Properties predicted by machine learning for possibly hypothetical materials (not calculations).

According to ML-r2SCAN with HSE06 band edges, the cobalt aluminide/O-terminated diamond(001) interface (remark: this method failed a lab check) has an electron injection barrier of 3.42 eV.